Rough figures, taken from calculations and perturbed at random

- monoclinic HfO2 [P21/c], F on O's site next to In on Hf's site: approximate HSE pair binding energy for neutral pair from neutral constituents (positive = bound) 5.37 eV
- β-Ga2O3 [C2/m], In on Ga's site next to a vacancy of Ga: approximate HSE (remark: In_Ga–v_Ga can rearrange into a lower defect; v_Ga can rearrange into a lower defect) pair binding energy for In_{Ga}⁰ + V_{Ga}⁻¹ ⇌ (In_{Ga}–V_{Ga})⁻¹ (positive = bound) 0.18 eV
- alpha-Al₂O₃, La-on-Al substitution adjacent to a Mg-on-Al substitution: approximate HSE pair binding energy for La_{Al}⁰ + Mg_{Al}⁻¹ ⇌ (La_{Al}–Mg_{Al})⁻¹ (positive = bound) 0.4 eV
- wurtzite AlN [P63mc], S on N's site next to a vacancy of N: approximate HSE pair binding energy for neutral pair from neutral constituents (positive = bound) 2.11 eV
- monoclinic ZrO₂, Ga-on-Zr substitution adjacent to a Mg-on-Zr substitution: approximate HSE (remark: the host may rearrange around Ga_Zr–Mg_Zr(-1)) pair binding energy for Ga_{Zr}⁻¹ + Mg_{Zr}⁰ ⇌ (Ga_{Zr}–Mg_{Zr})⁻¹ (positive = bound) 0.88 eV
- wurtzite GaN, Mn-on-Ga substitution adjacent to a Ga monovacancy: approximate HSE trap level Et − Ev (0/+1) 1.38 eV